InAl2Ge2 (P-3m1) / ML-r2SCAN meta-GGA / plasma frequency 5.25 eV
OsO2 on an InAs (001) substrate / ML-r2SCAN meta-GGA / interface energy -0.87 J/m²
YPt3 on InAs(001) / ML-r2SCAN meta-GGA / interface energy 0.36 J/m²
amorphous Ge–Sb–Te–Se (17 at.% Ge, 6 at.% Sb, 63 at.% Te and 14 at.% Se) / an ML model of a learned potential / density 5.28 g/cm³
Rb2LaNb2O7Cl (Cm) / ML-HSE06 hybrid DFT / electronic permittivity 3.71
ScTaPd2 (P4/mmm) / ML-r2SCAN meta-GGA / predicted band gap 0.00 eV
Ba2TmNbO6 (Fm-3m), La_Ba center / ML-HSE06 hybrid DFT (remark: further charges may be stable; 4f levels left out) / transition level above valence band (+1/0) 4.15 eV
CaSrZn2O4 (I-42m) / ML-r2SCAN meta-GGA / mean lattice thermal conductivity with one isotope of each element at 300 K by the Boltzmann equation in r2SCAN 6.0 W/(m K)
LaGaWO6 (R3), V_O (q = 0) center, oxygen-rich environment / ML-r2SCAN meta-GGA / formation energy 5.04 eV
Ta15Al10Fe2B5 (Cmmm), (130) surface / ML-r2SCAN meta-GGA / surface energy 2.66 J/m2
Mn2(TeO3)Cl2 (P21/m), (001) surface / ML-r2SCAN+U+rVV10 / ionization energy 6.61 eV
Na3Cd2Cl7 (Cmc21) / ML-r2SCAN meta-GGA / bulk modulus 29.9 GPa